Values estimated by a neural network for materials that may not exist (not calculations):

[ML-DFT (r2SCAN)] KMgS2 (space group R-3m), (11-20) surface: surface energy σ = 0.28 J/m2
[ML-DFT (PBEsol)] Ca6Sc3Mn4Ni2S20 (space group P4/mmm): bulk elastic modulus = 71 GPa
[ML-r²SCAN+rVV10] 44.9Sc2O3-55.1HfO2 glass (mol%) (remark: a learned potential made the glass): mass per unit volume = 6.26 g/cm3
[ML-HSE06 + spin-orbit coupling] interface of InAs0.125P0.875 with GaAs0.9375P0.0625, coherently strained to (001)-oriented GaP (remark: this method failed a lab check): conduction band offset (GaAs0.9375P0.0625 relative to InAs0.125P0.875) = 0.49 eV